monoclinic ordered Cs₁.₅Rb₀.₅AgP (Pm, monoclinic) / ML-r2SCAN+rVV10 / CBM effective mass: 0.42 m₀
monoclinic LiTl₂VCl₆ (C2/m, monoclinic) / ML-r2SCAN+rVV10 / CBM effective mass: 10.4 m₀
triclinic (NH₄)₄Sc(NO₃)Cl₆ (P1̄, triclinic) / ML-r2SCAN+rVV10 / CBM effective mass: 13.2 m₀
monoclinic K₃SrMnHgSb₃ (Cm, monoclinic) / ML-r2SCAN+rVV10 / CBM effective mass: 0.54 m₀
triclinic RbV₂SbAs₂O₁₃ (P1̄, triclinic) / ML-DFT (r2SCAN) / CBM effective mass: 4.7 m₀
monoclinic Sc₃CrPb₂(PO₄)₆ (Cc, monoclinic) / ML-r2SCAN+U / CBM effective mass: 18.2 m₀
orthorhombic MgCa₃Se₄ (Cmmm, orthorhombic) / ML-DFT (r2SCAN) / CBM effective mass: 0.42 m₀
triclinic C₁₀H₁₉N₂O₅P (P1̄, triclinic) / ML-r2SCAN+rVV10 / CBM effective mass: 8.9 m₀